Predictions of a model fitted to DFT (not first-principles results)

We ran ML-DFT-r2SCAN on a neutral O vacancy defect (Vac(O)) in monoclinic Ca4B6O13 [Pc] (under oxygen-rich conditions) and found that its formation energy is 6.0 eV.

We ran ML-DFT-r2SCAN on (ZnO)0.615(La2O3)0.117(TiO2)0.168(HfO2)0.101 glass (remark: a learned potential made the glass) and found that its static dielectric constant is 19.

We ran ML-r2SCAN+rVV10 on orthorhombic K2MgTe2 [Cmc21] and found that its hole mass is 1.5 m_e.

We ran ML-r2SCAN+rVV10 on In9Sb45Te29Se17 glass (at.%) (remark: a learned potential made the glass) and found that its formation energy is -0.1 eV/atom.

We ran ML-r2SCAN+rVV10 with HSE06 band edges on substitutional Br on the S site (Br(S)) in hexagonal molybdenum disulphide (MoS2) [P63/mmc] (remark: further charges may be stable) and found that its transition level above valence band (+1/0) is 1.0 eV.

When Ca2PdPbF8 [P-1] is calculated with ML-r2SCAN+U, the bulk modulus is 69 GPa.

We ran ML-HSE06 with spin–orbit coupling on In0.875Ga0.125As/In0.0625Ga0.9375As0.6875Sb0.3125 on AlAs0.125P0.875(001) (remark: this method failed a lab check) and found that its electron barrier from the first layer into the second is 0.6 eV.

When monoclinic Pd7Cu3 [C2/m] is calculated with ML-DFT-r2SCAN, the shear modulus is 51 GPa.

When hexagonal Tc6NiZr7 [P-6m2] is calculated with ML-DFT-r2SCAN, the bulk modulus is 181 GPa.

When Mg0.1875Zn0.8125O/In0.3125Al0.1875Ga0.5N on Cd0.0625Zn0.9375O(0001) is calculated with ML-HSE06 with spin–orbit coupling (remark: this method failed a lab check), the hole barrier from the first layer into the second is -0.2 eV.

When Fm-3m ZrN(100) on Ia-3 Lu2O3(110) is calculated with ML-r2SCAN+rVV10 (remark: this method failed a lab check), the work of separation is 1.5 J/m².

When tetragonal Cu2Sn3MoAs12 (100) [I-42d] is calculated with ML-r2SCAN+rVV10, the work function is 4.8 eV.

We ran an ML model of the study of adsorption in HSE06 (starting from r2SCAN's structures) on hexagonal TmIrSn (20-21) [P-62m] and found that its adsorption energy of Cl by HSE06 is -2.1 eV.

We ran an ML model of the study of a defect (r2SCAN+rVV10, against HSE06's band edges, with one trapped carrier's self-interaction removed) on substitutional W on the O site (W(O)) in monoclinic CaAs2O4 [C2/m] (remark: further charges may be stable) and found that its defect's formation energy in mid-gap, under the growth that favours it is 6.5 eV.

We ran ML-DFT-r2SCAN on the (110) surface of Ca2ZnN2 [I4/mmm] and found that its ionization potential is 3.7 eV.

We ran ML-DFT-r2SCAN on tetragonal Al2GeSe (106) [I-42d] and found that its ionization potential is 5.1 eV.